Estimates for ideal, clean interfaces

[surrogate r2SCAN+rVV10] orthorhombic Cu2GeTe3(010)/trigonal SiO2(10-11) junction (remark: this method failed a lab check: work of separation): work of separation = 1.01 J/m²